1. GeSnO4 (space group Cm), (010) surface: ML-r2SCAN+rVV10 ionization potential (IP) 7.84 eV
2. RuIn2O5 (space group P1), (1-10) face: ML-r²SCAN ionization potential (IP) 5.26 eV
3. ZnBe4Te5 (space group C2), (10-3) surface: ML-r2SCAN+rVV10 ionization potential (IP) 5.55 eV
4. AuBiPb3S5 (space group Cm), (20-1) face: ML-r²SCAN ionization potential (IP) 4.97 eV